The following values are all machine-learning estimates of the named functional's results, rather than calculations or measurements. Some random noise has been added.

Evaluating the interface segregation energy for substitutional selenium on the Si site at the interface that SiGe(100) forms with La (fcc) (remark: an idealized interface) with ML-r2SCAN meta-GGA gives about -3.88 eV.
Question: For a single tellurium atom replacing Si at the interface that Si(111) forms with Rh (fcc) (remark: an idealized interface), what is the interface segregation energy (referenced to the dopant inside the semiconductor, negative if the best interface site attracts it) in ML-r2SCAN meta-GGA? Answer: -1.89 eV.
Q: What is the ML-r2SCAN meta-GGA solute segregation energy (energy with the dopant at its preferred interface site less that with it in the semiconductor) for a single zinc atom replacing Si at the boundary between Si(110) and a film of TaC (remark: an idealized interface)? A: -1.64 eV.
The ML-r2SCAN meta-GGA prediction for the segregation energy (minimum dopant energy over interface sites minus its energy within the semiconductor) of the carbon interstitial at the plane of contact between Hf₄CuSi₄ and SiGe(110) (remark: an idealized interface) is -2.2 eV.
For the interfacial dopant segregation energy for a single iron interstitial at an interface site in the a-HfSiO₄/Si(100) stack (remark: an idealized interface; a learned potential made the glass), the ML-r2SCAN meta-GGA value is 0.1 eV.
For the As_Si substitutional defect at the plane of contact between ZrC (rock salt) and Si(111) (remark: an idealized interface), the bulk-to-interface segregation energy at the ML-r2SCAN meta-GGA level of theory is -1.45 eV.
The dopant segregation energy for an extra zirconium atom between lattice sites at the interface of Si(100) with an overlayer of LaZn (remark: an idealized interface), according to ML-r2SCAN meta-GGA, is -1.66 eV.
Within the ML-r2SCAN meta-GGA approximation, the interfacial segregation energy for one nitrogen atom in place of a host Ge atom at the interface of Ge(100) with an overlayer of Lu₅Si₃ (remark: an idealized interface) takes the value -4.1 eV.
We consider Ir₂Si on SiGe(100) with boron substituting for Si at the interface (remark: an idealized interface), for which the ML-r2SCAN meta-GGA dopant segregation energy (positive if the dopant prefers the semiconductor interior to every interface site) is about -0.3 eV.
Estimated minimum segregation energy (interface minus semiconductor interior, at the most favourable site) for the Pt₂Si (ThH2 type)/SiGe(100) heterointerface hosting the Mg_Si substitutional defect (remark: an idealized interface) (ML-r2SCAN meta-GGA): -1.8 eV.
For the Sb_Si substitutional defect at the Si(100) face beneath a layer of Sc₃Si₅ (remark: an idealized interface), the best-site segregation energy (interface minus semiconductor interior) at the ML-r2SCAN meta-GGA level of theory is -1.3 eV.
